Rough figures, taken from calculations and perturbed at random

1. HfSiO4 [I41/amd], titanium replacing a hafnium atom beside boron in place of one silicon atom: approximate HSE06 complex binding energy for total charge 0 0.06 eV
2. monoclinic HfO2, Ca in place of one Hf atom next to a Sc atom occupying a Hf site: approximate HSE06 (remark: the host may rearrange around Ca_Hf–Sc_Hf(-1); the host may rearrange around Ca_Hf(0)) binding energy (positive if they attract) (Ca_Hf(0) + Sc_Hf(-1) → Ca_Hf–Sc_Hf(-1)) 0.62 eV
3. α-quartz SiO2, Ga-on-Si substitution adjacent to Ga substituting for Si: approximate HSE06 pair binding energy (Ga_Si(-1) + Ga_Si(-1) → Ga_Si–Ga_Si(-2)) -1.88 eV
4. wurtzite GaN, B atom occupying a Ga site next to an O atom occupying a N site: approximate HSE06 equilibrium binding energy at mid-gap 0.47 eV